Estimates, from a fitted model

Columns: ML-estimated average volume per atom [Å³]; ML-estimated room-temperature thermal conductivity [W/(m K)]
PrV$_3$O$_9$ = 13.80, 2.40
DyNiH3S0.98Se0.02O7 (P212121) = 10.06, 2.05
TmMn2Ge2 = 17.07, 5.3
SrTa$_3$Te$_6$ = 28.2, 1.17
HfO = 12.10, 12.6
LiNiIF$_6$ (#136) = 13.01, 1.29
DyLiSi$_2$ = 18.33, 15.5
Ga$_{1.8}$In$_{0.2}$SSe$_2$ = 24.4, 1.31
Cs2H5C6SClO5 = 14.62, 1.19
CrNiB3 = 7.93, 26.1
Fe4K3O12Sm = 12.24, 3.19
HfYSe = 22.5, 10.2
Ti$_5$MoH$_{12}$S$_2$Cl$_3$O = 11.84, 2.84
TeH$_8$Ba$_4$Br$_4$O$_2$ = 21.2, 1.02
Ni$_{12}$Pt$_7$ (#55) = 12.57, 82
La$_5$Yb$_2$CuS$_5$O$_7$ = 17.71, 2.46